Surrogate-model predictions

We ran ML-HSE06 on As_Zn bound to a nearest-neighbour Zn vacancy carrying total charge -1 in ZnO (wurtzite) and found that its hopping barrier for long-range diffusion is 1.93 eV.

We ran ML-estimated HSE06 on the nearest-neighbour configuration of Sc occupying one Zn site and Si on the S sublattice in zinc-blende ZnS (F-43m) and found that its energy lowering upon pairing, Sc_Zn(+1) + Si_S(-1) → Sc_Zn–Si_S(0) is 0.92 eV.

We ran ML-predicted HSE06 on Ta on Hf's site next to Ta on Hf's site in HfZrO4 (Pc) (an ordered alloy) and found that its energy lowering upon pairing, Ta_Hf(-3) + Ta_Hf(-3) → Ta_Hf–Ta_Hf(-6) is -0.67 eV.

We ran ML-HSE06 on Ca on Si's site next to Cd on Si's site in beta-Si3N4 and found that its complex binding energy for total charge -2 is 0.28 eV.

We ran surrogate HSE06 on an extra, interstitial carbon atom beside scandium at an aluminum site in wurtzite AlN and found that its binding energy of the neutral pair is 0.54 eV.

We ran ML-estimated HSE06 on the nearest-neighbour pair of the Ga_B substitutional defect and a single Cr interstitial in h-BN (P63/mmc) (remark: shallow levels aren't counted) and found that its ε(+2/+1) above the valence band maximum is 1.45 eV.

We ran surrogate HSE06 on N occupying one O site and N substituting for O on neighbouring sites in monoclinic HfO2 (remark: shallow levels aren't counted) and found that its E(+1/-2) − E_VBM is 2.59 eV.

We ran ML-estimated HSE06 on Li on Cu's site next to N on O's site in cuprite Cu2O (remark: shallow levels aren't counted) and found that its ε(+1/0) − E_V is 0.05 eV.

When a nearest-neighbor pair of an extra, interstitial F atom and a Be_C substitution in diamond is calculated with surrogate HSE06, the complex binding energy with E_F at the conduction band's bottom is -1.86 eV.

We ran estimated HSE06 on Te_O–V_O pair with charge 0 in HfSiO4 (zircon-type) and found that its hopping barrier for long-range diffusion is 4.63 eV.

We ran ML-predicted HSE06 on Al on Si's site next to interstitial Na in silicon and found that its binding energy in the neutral charge state is 1.71 eV.

We ran ML-HSE06 on Cd on Si's site next to a vacancy of C in 4H-SiC and found that its pair binding energy at total charge 0 is 3.94 eV.

We ran ML-estimated HSE06 on Na at an Y site paired with a P atom occupying an O site in cubic Y2O3 and found that its binding energy (Fermi level at mid-gap) is 1.41 eV.

When the Fe_Al-La_Al pair in α-Al2O3 is calculated with ML-predicted HSE06, the binding energy (attraction positive) for Fe_Al(+1) + La_Al(+1) → Fe_Al–La_Al(+2) is 0.39 eV.

We ran ML-predicted HSE06 on P on Si's site next to Re on Si's site in α-quartz SiO2 (remark: shallow levels aren't counted) and found that its ε(+1/0) referenced to the valence band edge is 4.9 eV.

When vacancy-mediated Cd_La (V_La partner) carrying total charge -4 in hexagonal La2O3 is calculated with ML-r2SCAN, the long-range migration barrier is 1.45 eV.

When Ca occupying one Ga site and one Ag atom in place of a host Ga atom on neighbouring sites in β-Ga2O3 (C2/m) is calculated with surrogate HSE06, the binding energy, neutral complex from neutral partners is 0.62 eV.

When the Al_Zn-P_Se complex in zinc-blende ZnSe is calculated with ML-HSE06, the fixed-charge binding energy (q = 0) is 0.79 eV.

When a nearest-neighbor pair of a C atom at an interstitial site and Cu in place of one B atom in zinc-blende BAs is calculated with estimated HSE06, the binding energy associated with Cu_B(-2) + C_i(0) → Cu_B–C_i(-2) is 0.53 eV.

When a complex of a vacancy on the O site and a Cl_i interstitial in zircon (ZrSiO4) is calculated with ML-HSE06, the energy lowering upon pairing, v_O(0) + Cl_i(-1) → v_O–Cl_i(-1) is 1.05 eV.

When interstitial K next to interstitial vanadium (V, which isn't a vacancy) in zinc-blende InP (F-43m) is calculated with ML-DFT-HSE06, the association energy (energy cost of separating the pair) for K_i^+ + vanadium_i^2+ -> (K_i-vanadium_i)^3+ is -0.41 eV.

When C on In's site next to Mn on Ga's site in CuAu-I ordered InGaAs2 (P-4m2) (an ordered alloy) is calculated with surrogate HSE06, the pair binding energy for a Fermi level at mid-gap is 0.45 eV.

We ran estimated HSE06 on interstitial Be adjacent to one S atom in place of a host N atom in wurtzite GaN and found that its pair binding energy (S_N(+1) + Be_i(+2) + 2 e⁻ → S_N–Be_i(+1)) is -0.38 eV.

We ran ML-HSE06 on a complex of Ag on the Zr site and a Li atom at an interstitial site in monoclinic ZrO2 (P21/c) (remark: shallow levels aren't counted) and found that its position of the 0/-1 level above the VBM is 1.47 eV.

When the Ge_Al-V_Al complex in rhombohedral LaAlO3 (R-3c) is calculated with surrogate HSE06 (remark: shallow levels aren't counted), the ε(+1/-2) − E_V is 0.99 eV.

We ran ML-predicted DFT (r2SCAN) on interstitial vanadium diffusion in rutile GeO2 (P42/mnm, tetragonal) (q=0) and found that its migration barrier is 1.01 eV.

We ran ML-predicted HSE06 on one Be atom in place of a host In atom with Li on the Zn sublattice as its nearest neighbour in InGaZnO4 (P2/m) (an ordered alloy) (remark: shallow levels aren't counted) and found that its +1/0 thermodynamic level (from VBM) is 0.42 eV.

When the 0 state of Pt interstitial in GaSb (F-43m) (zinc-blende) is calculated with ML-predicted r2SCAN, the migration enthalpy is 0.54 eV.

When Cd on Ga's site next to O on As's site in zinc-blende GaAs (F-43m) is calculated with estimated HSE06, the binding energy of the neutral pair is 2.06 eV.

When P_i with charge -1 in CdTe (F-43m) (zinc-blende) is calculated with ML-r2SCAN, the migration energy is 0.77 eV.

When interstitial Sb with charge +1 in rutile TiO2 is calculated with ML-estimated HSE06, the kinetic barrier to long-range diffusion is 1.16 eV.

We ran surrogate HSE06 on Nb substituting for Be beside a Mg_Be substitution in wurtzite BeO and found that its binding energy (positive if they attract) (Mg_Be(0) + Nb_Be(+3) → Mg_Be–Nb_Be(+3)) is -0.04 eV.